According to ML-DFT-r2SCAN, non-crystalline Fe-B-P (29 at.% B and 14 at.% P, balance Fe) (remark: a learned potential made the glass) has a mean coordination number ⟨r⟩ of 11.
At the ML-r²SCAN+rVV10 level, non-crystalline Si-H-Ni (32 at.% H and 26 at.% Ni, balance Si, ρ = 2.101 g/cm³) (remark: a learned potential made the glass; the potential biases the coordination) shows a mean coordination number ⟨r⟩ of 5.